Calculated results with some random noise added

Within approximate HSE06, one C atom in place of a host Si atom next to one Al atom in place of a host Si atom in 4H-SiC [P63mc] is found to have a binding energy (positive if they attract) (Al_Si(-1) + C_Si(0) → Al_Si–C_Si(-1)) of -0.12 eV.